Estimates, from a fitted model

ML-estimated temperature of fusion [K]:
Cs9Nd3Ta2I18Br10 is 920
AsPbS3 (P21/c) is 830
ZrTi2 is 1700
Ba3Cd9CrCl27 is 870
Ba4Na12SrHg3O14 is 1200
TaLu5 is 1800
In0.92Ga0.08H2 is 430
Mg31Mo6 is 1000